Estimates, from a fitted model

For each compound: ML-estimated transverse sound velocity [km/s]; ML-estimated bulk modulus K [GPa]
Cs6SbC3N 1.22, 13.4
K2Ca2Er3I15 1.22, 12.6
Tl2Ga0.02O0.98Se3 1.23, 19.9
MnCo0.07Cu0.93Sb (space group #216) 2.23, 64
PbTc2O6 2.84, 131
H7Ru3 3.28, 162
Zr1.064Hf0.056Ir0.98Sb0.9 2.54, 160
Sn2CO 2.26, 57
LuPd0.94Rh0.06Sb 2.20, 102
Mn0.97Sc0.03 (space group #217) 3.20, 128
La0.08Hf0.92 1.96, 94
ordered Zn0.5Mg0.5GeO3 3.58, 130
Nd4Cd3Mo7O26 2.45, 92
Y3PO3 3.56, 118
Mg2.99Y0.01Sb0.73Bi1.27 (space group #164) 1.65, 40.4
Ag1.86Ga1.14 1.73, 90